Rough figures, taken from calculations and perturbed at random

Within approximate HSE06, the Si<sub>C</sub>–B<sub>C</sub> center in C (#227) is found to have a binding energy (energy cost of separating the pair) for B<sub>C</sub>[-] + Si<sub>C</sub>[0] + 2 h⁺ -> (B<sub>C</sub>–Si<sub>C</sub>)[+] of 0.9 eV.
Within approximate HSE06, the P<sub>Si</sub>–Ge<sub>Si</sub> center in alpha-quartz SiO<sub>2</sub> is found to have a binding energy (energy cost of separating the pair) for Fermi level in the middle of the gap of 0.27 eV.
The W<sub>Hf</sub>–Sc<sub>Hf</sub> center in monoclinic HfO<sub>2</sub> was studied in approximate HSE06, where its binding energy (energy cost of separating the pair) for neutral defects equals 3.29 eV.
Within approximate HSE06, the Ti<sub>Zr</sub>–Mg<sub>Zr</sub> center in baddeleyite (ZrO<sub>2</sub>) is found to have a binding energy (energy cost of separating the pair) for Mg<sub>Zr</sub>[2-] + Ti<sub>Zr</sub>[0] -> (Mg<sub>Zr</sub>–Ti<sub>Zr</sub>)[2-] of 0.16 eV.
The H<sub>i</sub>–V<sub>N</sub> center in β-Si<sub>3</sub>N<sub>4</sub> was studied in approximate HSE06, where its binding energy (energy cost of separating the pair) for V<sub>N</sub>[2-] + H<sub>i</sub>[-] -> (V<sub>N</sub>–H<sub>i</sub>)[3-] equals 0.61 eV.
Sb on Sn's site next to a vacancy of Sn in rutile SnO2 (P42/mnm) was studied in approximate HSE06 (remark: Sb_Sn–v_Sn can rearrange into a lower defect; v_Sn can rearrange into a lower defect), where its binding energy (energy cost of separating the pair) for Sb<sub>Sn</sub>[+] + V<sub>Sn</sub>[3-] -> (Sb<sub>Sn</sub>–V<sub>Sn</sub>)[2-] equals 1.72 eV.
The S<sub>O</sub>–In<sub>Ga</sub> center in monoclinic Ga<sub>2</sub>O<sub>3</sub> was studied in approximate HSE06, where its binding energy (energy cost of separating the pair) for neutral defects equals -0.09 eV.
The V<sub>Si</sub>–B<sub>Ge</sub> center in zinc-blende Si<sub>0.5</sub>Ge<sub>0.5</sub> (long-range-ordered alloy) was studied in approximate HSE06, where its binding energy (energy cost of separating the pair) for neutral defects equals 0.07 eV.
The H<sub>i</sub>–H<sub>i</sub> center in theta-Al<sub>2</sub>O<sub>3</sub> (#12) was studied in approximate HSE06, where its binding energy (energy cost of separating the pair) for H<sub>i</sub>[-] + H<sub>i</sub>[+] -> (H<sub>i</sub>–H<sub>i</sub>)[0] equals 1.69 eV.
Within approximate HSE06, the P<sub>N</sub>–Ge<sub>Ga</sub> center in wurtzite GaN (#186) is found to have a binding energy (energy cost of separating the pair) for neutral defects of -0.05 eV.
Within approximate HSE06, the P<sub>Ge</sub>–P<sub>Ge</sub> center in alpha-quartz GeO<sub>2</sub> (#152) (remark: the host may rearrange around P_Ge–P_Ge(0)) is found to have a binding energy (energy cost of separating the pair) for neutral defects of 1.32 eV.
Within approximate HSE06, the Y<sub>Hf</sub>–C<sub>O</sub> center in ordered Hf<sub>0.5</sub>Zr<sub>0.5</sub>O<sub>2</sub> (#7) (long-range-ordered alloy) (remark: the host may rearrange around C_O–Y_Hf(+5); C_O–Y_Hf(+5) may not be converged; the host may rearrange around C_O(+6); C_O(+6) may not be converged; the host may rearrange around Y_Hf(+1)) is found to have a binding energy (energy cost of separating the pair) for Fermi level at the host's own trapped hole's level of 0.28 eV.